Output of a DFT surrogate for materials that may not exist (not first-principles results)

ML-r2SCAN+rVV10 run on CsDyZnTe₃ [Cmcm, no. 63] finished: vibrational free energy (50 K) = 16 meV/atom